Surrogate-model predictions

Task: estimate the ML-HSE06 result for one Ag atom in place of a host Hf atom paired with As on the Hf sublattice at nearest-neighbour distance in monoclinic HfO2.
Answer: binding energy with pair and constituents neutral 3.41 eV